PtSn2/InGaP2(001) contact | ML-r2SCAN with HSE06 band edges (remark: this method failed a lab check) | ΦBn 0.98 eV
monoclinic Ca3UY2P6 (C2/m, #12) | ML-HSE | estimated energy gap 1.34 eV
La4Ag3O4S4 (I-42m) | ML-r²SCAN | intraband plasma frequency 1.45 eV
CdTe(111)B/tetragonal ZrTe2(001) interface | ML-r2SCAN+rVV10 with HSE06 band edges | ΔEv (CdTe relative to ZrTe2) 0.30 eV